TiSO<sub>4</sub> (space group No. 55), (111)-oriented surface, from the bulk band edges / ML-r2SCAN+U / E<sub>vac</sub> − E<sub>VBM</sub>: 7.17 eV